| compound | symmetry | case | functional | remark | result |
|---|---|---|---|---|---|
| amorphous Te49Zr41Mg10 oxide | - | - | ML-r2SCAN+rVV10 | a learned potential made the glass | Young's modulus 67 GPa |
| Ta3Rh | Cmcm | (221) surface | ML-r2SCAN | - | work function 4.5 eV |
| AgFe2F7 | P-1 | - | ML-r2SCAN | - | hole mass 11 m_e |
| ScF3(100) covered by HoAs(100) | - | - | ML-r2SCAN+rVV10 with HSE06 band edges | this method failed a lab check; 4f levels left out | electron barrier 1.5 eV |
| Pr2Hf6Pt2Se2O15 | P21/m | - | ML-r2SCANh | without LO-TO splitting | highest zone-center phonon frequency 801 cm⁻¹ |
| Ag2GaAlS4 | I-4 | - | ML-r2SCAN | - | mean lattice thermal conductivity with one isotope of each element at 300 K by the Boltzmann equation in r2SCAN 1.0 W/(m K) |
| Y-Pt-Tl compound Y3Pt8Tl | R3m | neutral yttrium monovacancy (V_Y), Y-rich regime | ML-r2SCAN | - | formation energy 3.2 eV |
| Sr-Zn-Fe-Sn compound SrZn8Fe7Sn3 | I4mm | - | ML-r2SCAN | without LO-TO splitting | highest zone-center phonon frequency 266 cm⁻¹ |
| Ti3Tl on amorphous HfO2 with 4.5 O/nm² between them | - | - | ML-r2SCAN | a learned potential made the glass | unrelaxed work of separation 3.3 J/m² |
| Zn–CdZnTe2(110) interface | - | - | ML-r2SCAN | - | interface energy 0.6 J/m² |
| Ga0.75In0.25As/Ga0.0625Al0.9375As on GaAs(110) | - | - | ML-HSE06 + SOC | this method failed a lab check | hole barrier from the first layer into the second 0.7 eV |
| amorphous silicon yttrium oxide (Y/(Si+Y) = 0.13) | - | - | ML-r2SCAN | a learned potential made the glass | formation energy -3.0 eV/atom |
| AlPS4 | P-42c | beryllium-for-aluminum substitution (Be_Al) | ML-r2SCAN+rVV10 with HSE06 band edges | further charges may be stable | transition level above valence band (0/-1) 1.1 eV |
| Ir(001) on ZnTiO3(0001) (ilmenite structure) | - | - | ML-r2SCAN+rVV10 | this method failed a lab check | work of separation 1.3 J/m² |
| cubic C(100) with a GdTaO4(010) overlayer | - | - | ML-r2SCAN+rVV10 with HSE06 band edges | 4f levels left out | valence offset (film less substrate) -3.4 eV |
| amorphous Sc0.5Ho0.5O0.91N0.39/GaN | - | - | ML-r2SCAN with hybrid band edges | a learned potential made the glass; this method failed a lab check; 4f levels left out | electron barrier 1.0 eV |
| Cs2K7Na8Br3 | Amm2 | (210) surface | ML-r2SCAN+rVV10 | - | work function 2.2 eV |
| FrCs7Ca4Hg4F24 | Cmm2 | (110) surface, from the bulk band edges | ML-HSE06 | - | ionization potential 7.1 eV |
| Sr2AlTaO6 (strontium aluminum tantalum oxide) | Fm-3m | - | ML-r2SCAN | - | hole mass 1.7 m_e |
| Sr4Nb2O9 (strontium niobium oxide) | P21/c | - | ML-r2SCAN | - | mean electron effective mass 1.5 electron masses |
| Zr2Tl2O7 (zirconium thallium oxide) | Imma | migration of the zirconium vacancy, ion charge: 2, path: the easiest | ML-HSE06 on a learned potential's paths | - | migration barrier 2.1 eV |
| Ga0.8125Al0.1875N/Mg0.25Cd0.0625Zn0.6875O on GaN(0001) | - | - | ML-HSE06 + SOC | this method failed a lab check | electron barrier from the first layer into the second -0.4 eV |
| Hf | P63/mmc | dilute Ti solute | ML-r2SCAN | - | heat of solution from its element 0.2 eV |
| BaGe0.25Sn0.75O3/CaTiO3 on KNbO3(001) | - | - | an ML model of a dielectric-dependent hybrid + SOC | this method failed a lab check | hole barrier from the first layer into the second -0.5 eV |